Output of a DFT surrogate for materials that may not exist

an ML model of a dielectric-dependent hybrid+SOC run on junction between β-(InxGa1−x)2O3 (x = 0.25) and β-Al0.75In0.5Ga0.75O3, coherently strained to (001)-oriented β-Al0.75In0.25GaO3 (remark: this method failed a lab check) finished: barrier height for holes going from the first layer to the second layer = 0.0 eV
ML-r²SCAN+rVV10 with HSE06 band edges run on In(101) contact to GaTe monolayer (remark: this method failed a lab check) finished: n-type barrier height = 0.4 eV
ML-r²SCAN+rVV10 run on orthorhombic K3AsO4 (Pnma, orthorhombic) finished: ΔEf = -1.9 eV per atom
ML-r²SCAN+U run on NiW2O7 (P2/c) finished: mh* = 4 mₑ
ML-r²SCAN+rVV10 run on monoclinic C10H8N2S2 (P21/c, monoclinic) finished: me* = 4 mₑ
ML-r2SCAN run on BaCu(SO3)2 (C2/c), (100) surface, from the bulk band edges finished: ionization energy = 5.9 eV
ML-r²SCAN+rVV10 run on orthorhombic Gd2Hf3O9 (Pnma, orthorhombic) finished: modulus of rigidity (G) = 100 GPa
ML-r²SCAN+rVV10 with HSE06 band edges run on tetragonal AgZn2InTe4 (I-42m, tetragonal), zinc on the silver site, in the growth that favours it most (remark: further charges may be stable) finished: midgap formation energy = 0.3 eV
ML-r2SCAN run on Rb7NaGe4N8 (P32) (remark: without LO-TO splitting) finished: top zone-centre optical mode = 833 cm^-1
ML-r2SCAN run on Gd2Pb2O7 (Cc) finished: ΔEf = -2.2 eV per atom
ML-r²SCAN with HSE06 band edges run on TaRu/diamond(001) interface (remark: this method failed a lab check) finished: n-type barrier height = 4.2 eV
an ML model of a dielectric-dependent hybrid+SOC run on junction between LaScO3 and CaSnO3, coherently strained to (001)-oriented SrTiO3 (remark: this method failed a lab check) finished: barrier height for electrons going from the first layer to the second layer = -2.0 eV
ML-r2SCAN run on SrInIrZn (Amm2) finished: bulk modulus K = 61 GPa
ML-r²SCAN+rVV10 with HSE06 band edges run on P63/mmc Ru(0001) on I4/mcm RbN3(001) (remark: this method failed a lab check) finished: n-type barrier height = 3.0 eV
ML-r²SCAN+rVV10 with HSE06 band edges run on monoclinic Ba2CaGa2P4 (C2/m, monoclinic), gold at the gallium position (remark: further charges may be stable) finished: (+/0) level relative to the valence band maximum = 0.2 eV
ML-r²SCAN with HSE06's shift run on amorphous Pt55Si45 oxynitride with 25% N (remark: a learned potential made the glass; this method failed a lab check) finished: predicted E_Tauc = 3.3 eV